Machine-learning estimates, not calculations

Crystal  Functional  Remark  Result
P21/c As2Se3(010) on Pnma SrZrO3(001)  ML-r2SCAN+rVV10  -  work per unit area to separate the interface into two free surfaces 0.51 J m-2
HfN(100) on CdF2(111)  ML-r2SCAN+rVV10  this method failed a lab check: work of separation  work per unit area to separate the interface into two free surfaces 2.27 J m-2
BaPd(010) on Fe(110)  ML-r2SCAN+rVV10  -  work per unit area to separate the interface into two free surfaces 1.4 J m-2
FeCo(110) on GaP(110)  ML-r2SCAN+rVV10  this method failed a lab check: work of separation  work per unit area to separate the interface into two free surfaces 2.56 J m-2
YbIn(110) on Si(100)  ML-r2SCAN+rVV10  this method failed a lab check: work of separation  work per unit area to separate the interface into two free surfaces 2.07 J m-2
Al(111) on PtCoO2(11−20) (delafossite structure)  ML-r2SCAN+rVV10  this method has passed no lab check, and failed one on pairs that react  reversible work per unit area to separate the interface into two free surfaces 3.31 J m-2
Pt2Te3(0001) on Pd(111)  ML-r2SCAN+rVV10  -  work per unit area to separate the interface into two free surfaces 2 J m-2
Ag(111) on Ba3SnO(100)  ML-r2SCAN+rVV10  -  work per unit area to separate the interface into two free surfaces 1.47 J m-2
WC(10-10) on Os(0001)  ML-r2SCAN+rVV10  -  work per unit area to separate the interface into two free surfaces 5.41 J m-2
PrMg(100) on NbIr(101)  ML-r2SCAN+rVV10  -  work per unit area to separate the interface into two free surfaces 2.95 J m-2
Pm-3m YbPd(110) on P63/mmc BaNiO3(11-20)  ML-r2SCAN+rVV10  this method failed a lab check: work of separation  work per unit area to separate the interface into two free surfaces 2.24 J m-2
Im-3m Ir3Ge7(110) on I4122 CdAs2(110)  ML-r2SCAN+rVV10  this method failed a lab check: work of separation  work per unit area to separate the interface into two free surfaces 1.24 J m-2